Formula & Theory & Remark & Hole barrier [eV] \\
\hline
orthorhombic YGe (010) contact on cubic CdF2 (111) & ML-r2SCAN+rVV10 with HSE06 band edges & this method failed a lab check & 5.16 \\
hexagonal MoC (11-20) contact on cubic BeS (110) & ML-r2SCAN+rVV10 with HSE06 band edges & this method failed a lab check & 2.43 \\
P42/mnm V8N(100) on R-3c Al2O3(11-23) & ML-r2SCAN+rVV10 with HSE06 band edges & this method failed a lab check & 4.74 \\
orthorhombic Cu3Ge (100) contact on trigonal Pr2O2Se (01-11) & ML-r2SCAN+rVV10 with HSE06 band edges & this method failed a lab check; 4f levels left out & 1.56 \\
Fm-3m YB12(100) on P63mc AlN(11-20) & ML-r2SCAN+rVV10 with HSE06 band edges & this method failed a lab check & 3.29 \\
hexagonal Ru (10-10) contact on chalcopyrite MgGeP2 (110) & ML-r2SCAN+rVV10 with HSE06 band edges & this method failed a lab check & 1.21 \\
cubic LaSb (100) contact on orthorhombic Ca2SiO4 (100) & ML-r2SCAN+rVV10 with HSE06 band edges & this method failed a lab check & 3.90 \\
fcc Ag (111) contact on orthorhombic SrH2 (100), coincidence cell 2 & ML-r2SCAN+rVV10 with HSE06 band edges & this method failed a lab check & 2.77 \\
hexagonal WN (0001) contact on rhombohedral NaBiO3 (0001) & ML-r2SCAN+rVV10 with HSE06 band edges & this method failed a lab check & 3.20 \\
Pm-3n Nb3Te(110) on R-3 Ba2BiSbO6(11-20) & ML-r2SCAN+rVV10 with HSE06 band edges & this method failed a lab check & 1.89 \\
fcc Rh (111) contact on tetragonal MgF2 (100) & ML-r2SCAN+rVV10 with HSE06 band edges & this method failed a lab check & 6.45 \\
fcc Cu (111) contact on tetragonal AgAlSe2 (101) & ML-r2SCAN+rVV10 with HSE06 band edges & this method failed a lab check & 1.47 \\
I41md NbP(001) on Fm-3m Xe(111) & ML-r2SCAN+rVV10 with HSE06 band edges & this method failed a lab check & 4.95 \\
CsCl-type NdCd (110) contact on α-BaCu2S2 (001) & ML-r2SCAN+rVV10 with HSE06 band edges & this method failed a lab check; 4f levels left out & 1.07 \\
rhombohedral Ni3Se2 (10-11) contact on monoclinic LuNbO4 (010) & ML-r2SCAN+rVV10 with HSE06 band edges & this method failed a lab check & 4.10 \\
bcc K (110) contact on orthorhombic MgGeN2 (010), coincidence cell 2 & ML-r2SCAN+rVV10 with HSE06 band edges & this method failed a lab check & 2.68 \\